Machine-learning estimates for real and hypothetical materials (not simulated directly):

Pm-3m KZnF3(100) on P3221 SiO2(10-11), fit 2 was studied in ML-r2SCAN+rVV10 with HSE06 band edges, where its band offset VBM(KZnF3) − VBM(SiO2) equals 0.8 eV.
Ca2SiO4(100) (Pnma)/TeO2(110) (P41212) was studied in ML-r2SCAN+rVV10 with HSE06 band edges, where its band offset VBM(Ca2SiO4) − VBM(TeO2) equals -0.4 eV.